Surrogate-model predictions

MgO (Fm-3m), Lu on Mg's site next to Nb on Mg's site by ML-HSE06 (remark: shallow levels aren't counted) → +1/0 thermodynamic level below the CBM 0.5 eV
α-quartz SiO2 (P3221), nearest-neighbor pair of a vacant Si site and Al substituting for Si by ML-estimated HSE06 (remark: shallow levels aren't counted) → +1/0 charge-state transition energy above the VBM 0.8 eV
alpha-Ge, complex of Zn in place of one Ge atom and a V_Ge vacancy by ML-predicted HSE06 → neutral complex dissociation energy 1.34 eV
rhombohedral LaAlO3, Ag at a site normally held by Al immediately neighbouring Zr substituting for Al by ML-HSE06 → neutral complex dissociation energy 4.67 eV
4H-SiC, S on C's site next to Sn on Si's site by estimated HSE06 (remark: shallow levels aren't counted) → transition level above valence band (+1/0) 2.59 eV
AlN, vanadium in an interstitial position complexed with a vacancy on the Al sublattice by ML-estimated HSE (remark: shallow levels aren't counted) → (0/-) defect level above the top of the valence band 3.51 eV
bixbyite In2O3, Hf on In's site next to Se on O's site by surrogate HSE06 → binding energy (positive if they attract) (Hf_In(+1) + Se_O(+4) → Hf_In–Se_O(+5)) -1.33 eV
crystalline InGaZnO4, with Ga and Zn ordered in rows, W_In-W_In complex by ML-predicted HSE06 → stabilization energy of the pair in W_In(+1) + W_In(+2) → W_In–W_In(+3) -0.22 eV